Surrogate-model predictions for materials that may not exist (not simulated directly):

ML-r2SCAN+rVV10 run on 1L-GaSe in contact with Cu3Au(111) finished: work per unit area to rigidly separate the interface = 0.56 J/m²
ML-r2SCAN+rVV10 run on 1L-MoS2 in contact with Sb(01-12) finished: work per unit area to rigidly separate the interface = 0.36 J/m²
ML-r2SCAN+rVV10 run on 1L-GaTe in contact with Ga(010) finished: work per unit area to rigidly separate the interface = 0.41 J/m²
ML-r2SCAN+rVV10 run on monolayer SnO on 1T-TaSe2 finished: work per unit area to rigidly separate the interface = 0.24 J/m²
ML-r2SCAN+rVV10 run on 1L-InSe in contact with Pd(110) finished: work per unit area to rigidly separate the interface = 1.36 J/m²
ML-r2SCAN+rVV10 run on 1L-GeS in contact with Ta(110) finished: work per unit area to rigidly separate the interface = 5.05 J/m²
ML-r2SCAN+rVV10 run on 1L-Sb2Te3 in contact with Ag(111) finished: work per unit area to rigidly separate the interface = 0.83 J/m²
ML-r2SCAN+rVV10 run on 1L-MoSSe (S side down) in contact with Al(100) finished: work per unit area to rigidly separate the interface = 0.49 J/m²
ML-r2SCAN+rVV10 run on 1L-antimonene in contact with Ta(110) finished: work per unit area to rigidly separate the interface = 1.82 J/m²
ML-r2SCAN+rVV10 run on 1L-phosphorene in contact with Nb2CS2 finished: work per unit area to rigidly separate the interface = 0.33 J/m²
ML-r2SCAN+rVV10 run on monolayer arsenene on Ti(10-10) finished: work per unit area to rigidly separate the interface = 5.88 J/m²
ML-r2SCAN+rVV10 run on 1L-ZrS3 in contact with Hf(0001) finished: work per unit area to rigidly separate the interface = 6.25 J/m²
ML-r2SCAN+rVV10 run on 1L-ZrS2 in contact with Ni(100) finished: work per unit area to rigidly separate the interface = 2.08 J/m²
ML-r2SCAN+rVV10 run on 1L-WSi2N4 in contact with Ca2N finished: work per unit area to rigidly separate the interface = 0.77 J/m²
ML-r2SCAN+rVV10 run on monolayer Bi2Te3 on Ag(100) finished: work per unit area to rigidly separate the interface = 0.82 J/m²
ML-r2SCAN+rVV10 run on monolayer HfS2 on Pb(110) finished: work per unit area to rigidly separate the interface = 0.48 J/m²
ML-r2SCAN+rVV10 run on monolayer BiOI on graphite finished: work per unit area to rigidly separate the interface = 0.26 J/m²
ML-r2SCAN+rVV10 run on 1L-SnS in contact with Rh(100) finished: work per unit area to rigidly separate the interface = 3.02 J/m²
ML-r2SCAN+rVV10 run on 1L-WSi2N4 in contact with NiSi2(110) finished: work per unit area to rigidly separate the interface = 0.34 J/m²
ML-r2SCAN+rVV10 run on 1L-Bi2Te3 in contact with VS2 finished: work per unit area to rigidly separate the interface = 0.29 J/m²
ML-r2SCAN+rVV10 run on 1L-InSe in contact with Ru(0001) finished: work per unit area to rigidly separate the interface = 1.46 J/m²
ML-r2SCAN+rVV10 run on 1L-α-In2Se3 (tetrahedral In down) in contact with Cu(110) finished: work per unit area to rigidly separate the interface = 0.92 J/m²
ML-r2SCAN+rVV10 run on 1L-GaTe in contact with Ca2N finished: work per unit area to rigidly separate the interface = 1.48 J/m²
ML-r2SCAN+rVV10 run on 1L-ZrSe2 in contact with Re(0001) finished: work per unit area to rigidly separate the interface = 1.47 J/m²
ML-r2SCAN+rVV10 run on 1L-ZrSe2 in contact with Cu3Au(111) finished: work per unit area to rigidly separate the interface = 0.89 J/m²
ML-r2SCAN+rVV10 run on 1L-PdS2 in contact with Sn(101) finished: work per unit area to rigidly separate the interface = 0.43 J/m²
ML-r2SCAN+rVV10 run on 1L-GaTe in contact with RhTe2 finished: work per unit area to rigidly separate the interface = 0.28 J/m²
ML-r2SCAN+rVV10 run on 1L-PdSe2 in contact with Ru(11-20) finished: work per unit area to rigidly separate the interface = 5.27 J/m²
ML-r2SCAN+rVV10 run on 1L-GaSe in contact with AuIn2(111) finished: work per unit area to rigidly separate the interface = 0.30 J/m²
ML-r2SCAN+rVV10 run on 1L-GeS in contact with Pt3Sn(111) finished: work per unit area to rigidly separate the interface = 1.75 J/m²
ML-r2SCAN+rVV10 run on 1L-PtTe2 in contact with As(0001) finished: work per unit area to rigidly separate the interface = 0.30 J/m²
ML-r2SCAN+rVV10 run on 1L-SnO in contact with ZrSiS finished: work per unit area to rigidly separate the interface = 0.26 J/m²